Estimated by a model fitted to DFT

* P-6m2 LiPd(10-10)/C2/m Ni3Sn4(20-1) interface: ML-predicted r2SCAN+rVV10 work of separation 2.73 J/m²
* Pt(111) coating on Zr-ended SrZrO3(010): ML-predicted r2SCAN+rVV10 (remark: this method failed a lab check: a work of adhesion's change between two substrates) work of separation 1.47 J/m²
* P3_221 SiO2(01-11)/Pn-3m Ag2O(110) interface: ML-predicted r2SCAN+rVV10 work of separation 1.04 J/m²
* I4/mmm Ba2ZnN2(001)/Pm-3m UO3(100) interface: ML-predicted r2SCAN+rVV10 work of separation 2.58 J/m²
* Fd-3m SrPd2(111) on P63/mmc Ti2InN(0001): ML-predicted r2SCAN+rVV10 work of separation 2.72 J/m²
* Fm-3m NiSi2(111)/Pnma SrZnO2(100) interface: ML-predicted r2SCAN+rVV10 (remark: this method failed a lab check: work of separation) work of separation 1.52 J/m²
* Fm-3m PbS(110)/Fddd Ag2SeO4(001) interface: ML-predicted r2SCAN+rVV10 work of separation 0.65 J/m²
* Fm-3m PaN(100) on P4/mmm NbRu(101): ML-predicted r2SCAN+rVV10 work of separation 3.28 J/m²
* Cmcm CaTi2O4(021) on Pm-3m TmAu(110): ML-predicted r2SCAN+rVV10 work of separation 2.68 J/m²
* Pm-3m YMg(111) on Fm-3m LuS(100): ML-predicted r2SCAN+rVV10 work of separation 1.28 J/m²
* Fm-3m Au(100)/Fm-3m K2Pt(111) interface: ML-predicted r2SCAN+rVV10 (remark: this method failed a lab check: work of separation) work of separation 1.07 J/m²
* R-3m PtTe(0001) on I4/mcm CoSn2(110): ML-predicted r2SCAN+rVV10 work of separation 0.75 J/m²
* P4/mmm Ba2Nb5O9(001) on P63/mmc WB2(10-12): ML-predicted r2SCAN+rVV10 work of separation 2.18 J/m²
* F-43m CdTe(111)B/R-3m La2GeI2(0001) interface: ML-predicted r2SCAN+rVV10 work of separation 0.24 J/m²
* Pm-3n Nb3Sn(110)/Fm-3m Cu(100) interface: ML-predicted r2SCAN+rVV10 work of separation 3.91 J/m²
* P2/c ScNbO4(010)/Cmcm CaSO4(010) interface: ML-predicted r2SCAN+rVV10 work of separation 0.8 J/m²
* P6_3/mmc Ta4AlC3(0001)/P6_222 NbGe2(10-10) interface: ML-predicted r2SCAN+rVV10 work of separation 3.94 J/m²
* Cmcm HfSi2(010)/Fm-3m Cs2SnCl6(111) interface: ML-predicted r2SCAN+rVV10 (remark: this method failed a lab check: work of separation) work of separation 1.7 J/m²
* Ccce AuSn4(010)/P4/nmm LaOCl(001) interface: ML-predicted r2SCAN+rVV10 (remark: this method failed a lab check: work of separation) work of separation 0.25 J/m²
* P-4m2 AlGaAs2(100) [zincblende (110)]/Pna2_1 MgSiN2(010) interface: ML-predicted r2SCAN+rVV10 work of separation 1.03 J/m²
* I-42d CuAlTe2(001)/F-43m CdSe(100) interface: ML-predicted r2SCAN+rVV10 work of separation 1.44 J/m²
* Pm-3n Nb3Ge(111)/Pm-3m TmTl(100) interface: ML-predicted r2SCAN+rVV10 work of separation 3.07 J/m²
* Fd-3m LaNi2(111)/R-3m Ti5Al2C3(0001) interface: ML-predicted r2SCAN+rVV10 work of separation 2.93 J/m²
* Pm-3m TiRe(110)/Fd-3m LaPt2(100) interface: ML-predicted r2SCAN+rVV10 work of separation 3.68 J/m²